These calculated values have been blurred a little, so none is exact

Crystal & Space group & Case & Method & Remark & Result \\
\hline
monoclinic ZrO2 & - & nearest-neighbor pair of an O_i interstitial and Ta in place of one Zr atom & approximate HSE06 & Ta_Zr–O_i(-2) is lower with its parts further apart & ε(-1/-2) referenced to the valence band edge 5.12 eV \\
polar orthorhombic HfO2 & - & complex of a La atom occupying a Hf site and a N_O substitution & approximate HSE06 & - & +1/0 ionization level above the VBM 2.54 eV \\
wurtzite AlN & - & Hf_Al substitution beside Hf at an Al site & approximate HSE06 & - & transition level above valence band (-1/-2) 5.69 eV \\
germanium & - & Si on Ge's site next to interstitial F & approximate HSE06 & - & ε(+1/-1) above the valence band maximum 0.14 eV \\
zinc-blende GaP & - & empty Ga lattice site and Mg substituting for Ga side by side & approximate HSE06 & Mg_Ga–v_Ga(0) can rearrange into a lower defect; Mg_Ga–v_Ga(-1) can rearrange into a lower defect; Mg_Ga–v_Ga can rearrange into a lower defect & transition level for 0/-1 relative to the VBM 0.56 eV \\
silicon & - & Ga on Si's site next to interstitial Fe & approximate HSE06 & - & ε(+1/0) above the valence band maximum 0.15 eV \\
hafnon, HfSiO4 & - & Si on Hf's site next to Ti on Hf's site & approximate HSE06 & Si_Hf–Ti_Hf(-4) may not be converged & position of the -3/-4 level above the VBM 6.33 eV \\
α-Al2O3 & R-3c & C on O's site next to interstitial Cu & approximate HSE06 & a level of C_O–Cu_i may be missing & position of the +1/0 level above the VBM 3.34 eV \\
zinc-blende GaAs & - & Se-on-As substitution next to Se occupying one As site & approximate HSE06 & the host may rearrange around Se_As–Se_As(0); at or just beyond a band edge in HSE06 & +2/0 level, VBM-referenced 1.12 eV \\
HfZrO4 & Pc & N substituting for O paired with Sc on the Hf site, an ordered alloy & approximate HSE06 & - & transition level for +1/0 relative to the VBM 2.44 eV \\
bulk 2H-MoS2 & - & Cl on S's site next to a vacancy of Mo & approximate HSE06 & - & transition level above valence band (-1/-2) 0.47 eV \\
4H-SiC & P63mc & N atom occupying a C site beside F at a C site & approximate HSE06 & - & (0/-1) level measured from the valence band maximum 3 eV \\
α-quartz SiO2 & - & complex of the Si vacancy and the As_Si substitutional defect at nearest-neighbour separation & approximate HSE06 & As_Si–v_Si(+1) may not be converged & location of ε(+1/0) above the valence band edge 2.51 eV \\
cuprite Cu2O & - & Cl-on-O substitution directly beside substitutional Cl on the O site & approximate HSE06 & - & +2/+1 ionization level above the VBM 0.05 eV \\
rhombohedral LaAlO3 & - & vacancy of O next to interstitial H & approximate HSE06 & the atom fills the vacancy & +3/+1 charge-state transition energy above the VBM 2.08 eV \\
quartz-type GeO2 & - & substitutional Hf on the Ge sublattice next to a N atom occupying an O site & approximate HSE06 & - & transition level above valence band (+1/0) 2.04 eV \\
β-Ga2O3 & - & In_Ga-H_i pair & approximate HSE06 & at or just beyond a band edge in HSE06 & ε(+1/-1) − E_V 4.07 eV \\
bixbyite In2O3 & - & Zn at an In site beside substitutional N on the O sublattice & approximate HSE06 & - & transition level for +3/+2 relative to the VBM 1.25 eV \\
hexagonal GaN & - & Ge on Ga's site next to interstitial H & approximate HSE06 & - & transition level above valence band (+2/0) 2.21 eV \\
hexagonal La2O3 & - & Al substituting for La as a nearest neighbour of one O atom in an interstitial position & approximate HSE06 & - & transition level above valence band (0/-2) 1.96 eV \\
zircon, ZrSiO4 & - & F on O's site next to a vacancy of O & approximate HSE06 & - & +1/-1 level relative to the VBM 5.75 eV \\